Estimates, from a fitted model

For each compound: ML-estimated Debye temperature Θ_D [K]; ML-estimated bulk modulus [GPa]
KHf<sub>2</sub>As<sub>2</sub> = 225 64
ZrFe<sub>0.03</sub>B<sub>1.97</sub> = 912 238
CoMn<sub>2</sub> (space group P6<sub>3</sub>/mmc) = 444 131
Al<sub>2</sub>Be<sub>3</sub>Ge<sub>6</sub>O<sub>18</sub> = 602 154
YBiSSeO = 224 68
La3Ni2 (space group R-3) = 149 40.7
LaRuSb3 = 238 84
Y<sub>2</sub>Al = 292 58
LiReO<sub>3</sub> = 491 163
Ti<sub>2</sub>CoC = 547 176
CeB3 = 555 158
Ti<sub>3</sub>GaC<sub>2</sub> = 700 175
AlSe6Au3 = 162 31.9
LuAsRh = 239 134
La<sub>2</sub>Be<sub>4</sub>Ru<sub>5</sub> = 303 134
NbAl<sub>1.64</sub>Cu<sub>0.36</sub> = 492 154
Tl<sub>2</sub>Au<sub>4</sub>Se<sub>3</sub> = 99.3 25.2
LaIr<sub>3</sub>I<sub>2</sub> = 147 64
Be<sub>10</sub>Sn<sub>3</sub>Ge<sub>2</sub>O<sub>20</sub> = 701 191
SrNi4As12 (space group Im-3) = 327 100
LaGe<sub>3</sub> = 288 67
Zr<sub>1.35</sub>Au<sub>2</sub>Sn<sub>1.65</sub> = 210 117
GaGeTe<sub>3</sub> = 181 35.1
DyO3 = 372 126